# Estimates from a network trained on simulations for materials that may not exist

ML-HSE06+D3 run on chalcopyrite BeSnP₂ finished: formation enthalpy = -0.28 eV/atom
ML-PBE0 run on BaAcGaTiO6 [P4/nmm] finished: predicted energy gap = 5.30 eV
ML-r²SCAN run on LaMgPd [Pnma, orthorhombic] finished: predicted energy gap = 0.00 eV
ML-r²SCAN run on Ta₃NbGa₃ [P6₃/m, hexagonal] finished: bulk elastic modulus = 180 GPa
ML-r²SCAN run on 56.6ZnO–27.7GeO₂–9.2Y₂O₃–6.4Lu₂O₃ glass (mol%) (remark: a learned potential made the glass) finished: static k value = 13.2
ML-HSE06 run on PrOBr [P4/nmm, tetragonal], Br self-interstitial (remark: further charges may be stable; 4f levels left out) finished: (+/0) thermodynamic transition level above the valence band edge = 1.92 eV
ML-r²SCAN run on crystalline WN on a-SiO₂ (remark: a learned potential made the glass; this method failed a lab check) finished: Φ_m,eff = 4.36 eV
ML-r2SCAN+rVV10 run on Sb [R3̄m, rhombohedral], dilute Bi solute finished: solution energy relative to the elemental solute = 0.19 eV
ML-RPBE run on RuOsSi₂ [Fm3̄m, cubic], (331) surface plane finished: E_ads(H) from RPBE = -0.24 eV
ML-r2SCAN+rVV10 run on K₃ThCl₇ [Cm, monoclinic] finished: CBM effective mass = 18.3 m₀
ML-r²SCAN run on Sr₂Cu₂Zn₁₅ [R3̄m, rhombohedral] finished: resistivity ρ at 300 K = 21.7 uOhm cm
ML-r2SCAN+rVV10 run on Ta₈Se₉₂ glass (remark: a learned potential made the glass) finished: E = 13.8 GPa